Formula	Space group	Functional	ρ(300 K) [μΩ cm]
La$_2$NiGe$_3$	Fmmm	ML-r2SCAN meta-GGA	67
rhombohedral AuPt2Ba6N	R3	ML-r2SCAN meta-GGA	105
LiCu$_2$Si	Fm-3m	ML-DFT (PBEsol)	5.0
InZr7N8	Fm-3m	ML-r2SCAN meta-GGA	38.2